Estimated by a model fitted to DFT

We ran ML-r2SCAN+rVV10 on a Pd₇Se₂ (001)/NbGa₃ (112) stack and found that its work of separation is 2.93 J/m².
When the palladium (001)/yttrium orthoaluminate (100) interface is calculated with ML-r2SCAN+rVV10 (remark: this method failed a lab check: a work of adhesion's change between two substrates), the work of separation is 1.46 J/m².
We ran ML-r2SCAN+rVV10 on P6/mmm NbB2(0001) on Cmcm TaB(010) and found that its work of separation is 6.02 J/m².
We ran ML-r2SCAN+rVV10 on a cadmium diphosphide (100)/RbO (011) stack and found that its work of separation is 0.41 J/m².
We ran ML-r2SCAN+rVV10 on a ThNi₂ (101̄1)/scandium monosilicide (111) stack and found that its work of separation is 2.69 J/m².
We ran ML-r2SCAN+rVV10 on an InGaSb₂ (001) [zincblende (100)]/barium sulfide (100) stack and found that its work of separation is 0.69 J/m².
When an yttrium dihydride (111)/trinickel silicide (111) stack is calculated with ML-r2SCAN+rVV10, the work of separation is 2.51 J/m².